Surrogate-model predictions

estimated r2SCAN+rVV10 run on W2C(101)/cubic ZrO2(111) stack (remark: this method failed a lab check: work of separation) finished: work of separation = 1.98 J/m^2
estimated r2SCAN+rVV10 run on Fm-3m Co(110) on P63mc CdS(11-20) (remark: this method failed a lab check: work of separation) finished: work of separation = 1.76 J/m^2
estimated r2SCAN+rVV10 run on TiC(100)/ZrSiO4(110) stack (remark: this method failed a lab check: work of separation) finished: work of separation = 0.91 J/m^2
estimated r2SCAN+rVV10 run on Mg(0001)/YH2(111) stack finished: work of separation = 1.13 J/m^2
estimated r2SCAN+rVV10 run on Pm-3m Ni3Ge(110) on P213 FeSi(110) (remark: this method failed a lab check: work of separation) finished: work of separation = 4.59 J/m^2
estimated r2SCAN+rVV10 run on MgV2O6(001)/Ag2SiO3(001) stack finished: work of separation = 1.08 J/m^2
estimated r2SCAN+rVV10 run on NiSi(011)/SrIn2O4(001) stack (remark: this method failed a lab check: work of separation) finished: work of separation = 2.1 J/m^2
estimated r2SCAN+rVV10 run on YGe3(010)/Sc5Si3(10-10) stack finished: work of separation = 2.86 J/m^2
estimated r2SCAN+rVV10 run on P63/mmc Cd(10-10) on Pm-3m Ti3AlN(100) finished: work of separation = 2.13 J/m^2
estimated r2SCAN+rVV10 run on SiC2N4(110)/CuAlSe2(110) stack finished: work of separation = 0.49 J/m^2
estimated r2SCAN+rVV10 run on LaZn5(0001)/Ti2N(210) stack finished: work of separation = 2.96 J/m^2
estimated r2SCAN+rVV10 run on LaMg(100)/Mo2B(101) stack finished: work of separation = 2.89 J/m^2
estimated r2SCAN+rVV10 run on Pmn21 Cu3PSe4(010) on P-3m1 SrMg2As2(0001) finished: work of separation = 0.63 J/m^2
estimated r2SCAN+rVV10 run on Cs2PtC2(10-10)/orthorhombic CaSnO3(100) stack finished: work of separation = 0.64 J/m^2
estimated r2SCAN+rVV10 run on TaN(10-11) (P-62m)/Hf5Te4(110) stack finished: work of separation = 1.66 J/m^2
estimated r2SCAN+rVV10 run on NbP(001)/NbRu(110) stack finished: work of separation = 5.02 J/m^2